Predictions of a model fitted to DFT for real and hypothetical materials (not calculations).

We ran ML-r2SCAN+rVV10 on the Pb(111)–Si3N4(10−10) (α-silicon nitride type) interface (remark: this method failed a lab check) and found that its work of interfacial separation per unit area is 1.2 J/m^2.
When the Cd(0001)–rock salt-structured BaO(001) interface is calculated with ML-r2SCAN+rVV10 (remark: this method failed a lab check), the work of interfacial separation per unit area is 0.6 J/m^2.
We ran ML-r2SCAN+rVV10 on the Pb(111)–thortveitite-structured Y2Si2O7(111) interface (remark: this method failed a lab check) and found that its work of interfacial separation per unit area is 0.4 J/m^2.
When the Pt(001)–B-terminated aluminium diboride-structured HfB2(0001) interface is calculated with ML-r2SCAN+rVV10 (remark: this method failed a lab check), the work of interfacial separation per unit area is 5.0 J/m^2.
We ran ML-r2SCAN+rVV10 on the Cu(001)–MnP-structured NiGe(011) interface (remark: this method failed a lab check) and found that its work of interfacial separation per unit area is 2.6 J/m^2.
When the Cd(0001)–orthorhombic perovskite-structured LaInO3(001) interface is calculated with ML-r2SCAN+rVV10 (remark: this method failed a lab check), the work of interfacial separation per unit area is 0.8 J/m^2.
When the Sb(0001)–TiO2(101) (anatase type) interface is calculated with ML-r2SCAN+rVV10 (remark: this method failed a lab check), the work of interfacial separation per unit area is 0.3 J/m^2.
We ran ML-r2SCAN+rVV10 on Au(111) on Ta2O5(110) (B-type pentoxide structure) (remark: this method failed a lab check) and found that its work of interfacial separation per unit area is 0.7 J/m^2.
We ran ML-r2SCAN+rVV10 on the La(111)–TaN-terminated ε-Fe2N-structured Ta2N(−12−11) interface (remark: this method failed a lab check) and found that its work of interfacial separation per unit area is 2.8 J/m^2.
When Pd(111) on MgB2(10−11) (aluminium diboride structure) is calculated with ML-r2SCAN+rVV10 (remark: this method failed a lab check), the work of interfacial separation per unit area is 3.8 J/m^2.
When Ga(010) on Al2O3(100) (β-gallia structure) is calculated with ML-r2SCAN+rVV10 (remark: this method failed a lab check), the work of interfacial separation per unit area is 0.3 J/m^2.
When the Tl(0001)–SiC(11−20) (4H type) interface is calculated with ML-r2SCAN+rVV10 (remark: this method failed a lab check), the work of interfacial separation per unit area is 1.2 J/m^2.
We ran ML-r2SCAN+rVV10 on the Tl(0001)–rock salt-structured HfN(001) interface (remark: this method failed a lab check) and found that its work of interfacial separation per unit area is 1.3 J/m^2.
We ran ML-r2SCAN+rVV10 on the W(110)–C40-structured TaSi2(11−21) interface (remark: this method failed a lab check) and found that its work of interfacial separation per unit area is 4.8 J/m^2.
We ran ML-r2SCAN+rVV10 on the Na(110)–wurtzite-structured AlN(11−20) interface (remark: this method failed a lab check) and found that its work of interfacial separation per unit area is 0.7 J/m^2.
When the Pt(111)–ilmenite-structured ZnTiO3(10−14) interface is calculated with ML-r2SCAN+rVV10 (remark: this method failed a lab check), the work of interfacial separation per unit area is 1.2 J/m^2.